Properties predicted by machine learning for materials that may not exist (not first-principles results):

compound, symmetry, system, method, remark, result
ZnCdP2O7, P4/mcc, (112) surface, ML-r2SCAN, -, ionization potential 7.57 eV
Yb7B7Ir22Rh2, "R-3m, no. 166", "single B ↔ Ir site swap, charge: 0", ML-r2SCAN, -, ΔE for site exchange of a nearby atom pair 1.94 eV
Na2Tl3Cl5, "C2/m, no. 12", -, ML-r2SCAN+rVV10, -, formation energy from the elements -1.53 eV atom⁻¹
LaZn5 on AlP(110), -, -, ML-r2SCAN, -, interfacial energy per unit area (γ_int) 0.55 J/m^2
CuGaTeS(101) surface, "Cc, no. 9", -, ML-r2SCAN, -, ionization potential 5.17 eV
Pd2NiAl(100) surface, "Fm-3m, no. 225", -, ML-r2SCAN, -, work function φ 4.50 eV
CrSi2, P6222, "Si migration by the vacancy mechanism, path: the easiest", ML-r2SCAN on a learned potential's paths, -, activation barrier for hopping 0.57 eV
cubic CdF2 (110)/rhombohedral KPrS2 (0001) interface, -, -, ML-r2SCAN+rVV10 with HSE06 band edges, 4f levels left out, E_v(CdF2) - E_v(KPrS2) -3.70 eV
glassy Pb-La-Ti-Zr-O (cation ratio Pb:La:Ti:Zr = 30:25:24:21), -, -, ML-r2SCAN+rVV10, a learned potential made the glass, formation energy relative to the pure elements -3.06 eV atom⁻¹
ordered CdTe0.25Se0.75, "Immm, no. 71", at T = 300 K, ML-r2SCAN, -, lattice thermal conductivity κ_pure of isotopically pure material 1.51 W/(m K)
monoclinic CuAl (11-2) with a cubic YZn (100) overlayer, -, -, ML-r2SCAN+rVV10, this method failed a lab check, W_sep 2.96 J/m^2
LaInCl4, "Pnma, no. 62", -, ML-r2SCAN+rVV10, -, formation energy from the elements -2.22 eV atom⁻¹
bilayer CuGaTeO3F3, -, -, ML-r2SCAN+rVV10, this method failed a lab check, work of separation W_sep 0.508 J/m^2
V6WSi, "P-3, no. 147", -, ML-r2SCAN, -, plasma frequency ω_p 2.80 eV
RbCa(CO3)F, P1, -, ML-HSE06, -, estimated E_g 6.42 eV
C12H14O4Zn, "P1, no. 1", -, ML-r2SCAN+rVV10, -, compression modulus 14.9 GPa
InSb/In0.375Al0.625As0.75Sb0.25 heterojunction on In0.8125Al0.1875Sb(001), -, -, ML-HSE06 + spin-orbit coupling, this method failed a lab check, E_v(InSb) - E_v(In0.375Al0.625As0.75Sb0.25) 0.25 eV
ordered CaSe0.2S0.8, "C2/m, no. 12", -, ML-r2SCAN, -, estimated E_g 2.64 eV
ordered LiMg0.5Zn0.5P(100) surface, "P-1, no. 2", -, an ML model of the study of adsorption in HSE06+D4 (starting from r2SCAN's structures), -, HSE06-D4 adsorption energy of OH -0.16 eV
Sn3SbAs, C2/c, (31-1) surface, ML-r2SCAN, -, surface formation energy 0.43 J/m^2
V3Pt2Zn, "P4/mmm, no. 123", -, ML-r2SCAN, -, formation energy from the elements -0.49 eV atom⁻¹
Ni6Ga5, "P1, no. 1", -, ML-r2SCAN, -, compression modulus 167 GPa
RbCr5Te8, "C2/m, no. 12", -, ML-r2SCAN+rVV10, -, compression modulus 40.6 GPa
YPd3/Ga2AsP (001) Schottky junction, -, -, ML-r2SCAN, -, interfacial energy per unit area (γ_int) 0.26 J/m^2